crystal; theory; remark; electron injection barrier [eV]
rhombohedral Pt2Te3 (0001) contact on cubic TiPtGe (100); ML-r2SCAN+rVV10 with HSE06 band edges; this method failed a lab check; 0.96